Estimated by a model fitted to DFT

LaRh(010) with a NiSb(10-10) overlayer; estimated r²SCAN+rVV10; work of separation W_sep: 2.1 J/m^2